crystal & space group & system & method & remark & result \\
\hline
amorphous Si49Y27Ta24 oxynitride with 40% N & - & - & ML-DFT-r2SCAN & a learned potential made the glass & estimated electronic gap counting tail states 2.8 eV \\
I4/mmm indium(101)/Pnma yttrium fluoride (010) contact & - & - & ML-r2SCAN+rVV10 with HSE06 band edges & this method failed a lab check & Schottky barrier to the conduction band 3.2 eV \\
(1 1 0) CdCl$_{2}$ surface & Fm-3m & - & ML-DFT-r2SCAN & - & surface energy σ 0.2 J/m2 \\
(1 0 1) Hf$_{2}$Ti$_{3}$In$_{2}$P$_{4}$C$_{2}$ surface & Pnma & - & ML-DFT-r2SCAN & - & vacuum work function 4.2 eV \\
Sc$_{3}$Ru$_{2}$Zn$_{4}$ & C2/m & - & ML-DFT-r2SCAN & - & E$_{form}$ -0.4 eV atom⁻¹ \\
(1 1 2) Tl$_{2}$NS$_{3}$ surface & Cmcm & - & ML-r2SCAN+rVV10 & - & ionization energy 4.8 eV \\
junction between In$_{0.25}$Al$_{0.75}$As$_{0.1875}$P$_{0.8125}$ and In$_{x}$Ga$_{1-x}$As (x = 0.125), pseudomorphic on InP(001) & - & - & ML-HSE06 + spin-orbit coupling & this method failed a lab check & VBO (In$_{0.25}$Al$_{0.75}$As$_{0.1875}$P$_{0.8125}$ relative to In$_{0.125}$Ga$_{0.875}$As) -0.6 eV \\
Mg$_{2}$Mn$_{9}$Zn$_{8}$ & P-31m & - & ML-DFT-r2SCAN & - & electrical resistivity at 300 K 66 micro-ohm cm \\
BaCu3Ga2 & Cmmm & (221) surface & an ML model of the study of adsorption in HSE06 (starting from r2SCAN's structures) & - & HSE06 adsorption energy of H$_{2}$O -0.6 eV \\
MgFeHfVO$_{6}$ & Imm2 & - & ML-DFT-HSE06 & - & estimated band gap 2.4 eV \\
PdSi & Pnma & - & ML-DFT-r2SCAN & - & average linear thermal expansion coefficient at 300 K 10 ×10⁻⁶ K⁻¹ \\
glassy Hf–Al–La–O–N (30.8 at.% Hf, 4.2 at.% Al, 3 at.% La, 40.9 at.% O and 21.1 at.% N) & - & - & ML-r2SCAN+rVV10 & a learned potential made the glass & Young's modulus 152 GPa \\
R-3m RbLaO2(10-14) on Cmc21 Mg2PN3(100) & - & - & ML-r2SCAN+rVV10 with HSE06 band edges & - & VBO (RbLaO$_{2}$ relative to Mg$_{2}$PN$_{3}$) -1.6 eV \\
Sr$_{7}$Os$_{4}$O$_{19}$ & C2/m & - & ML-DFT-r2SCAN & without LO-TO splitting & top zone-centre optical mode 823 cm⁻¹ \\
amorphous Sb37Ge22S41 & - & - & ML-r2SCAN+rVV10 & a learned potential made the glass & density ρ 4.5 g/cm^3 \\
PrCoC2 & Cc & - & ML-DFT-r2SCAN & - & elastic shear modulus 89 GPa \\